Wherever a method is named below, the value is a machine-learned estimate of what it would give, not a calculation or measurement. Some random noise has been added.

Density functional theory with surrogate HSE06 puts the defect binding energy (pair and separate parts all uncharged, positive means bound) for a pair of adjacent defects in 1L-WSe2 comprising an adsorbed Hf atom and the Ge-on-W substitution at about 3.0 eV.
With the surrogate HSE06 functional, the binding energy (positive if they attract) (between neutral defects) for a vacancy of Hf next to As on Hf's site in HfO2 (Pca21) works out to 4.5 eV.
Surrogate HSE06 | Cr on N's site next to interstitial W in Si2N2O (Cmc21) | association energy for neutral defects (positive if bound) | 4.07 eV
In surrogate HSE06, the association energy for neutral pair from neutral constituents (energy released on pairing) associated with a complex of a Mn interstitial defect and a Fe dopant on a Ce site in fluorite cerium(IV) oxide is 4.36 eV.
Q: What is the surrogate HSE06 binding energy (neutral pair relative to its separate neutral parts, positive if bound) for the Cd-on-Te substitution and an added W atom on top of the layer on neighbouring sites in 1L-MoTe2? A: about 1.3 eV.
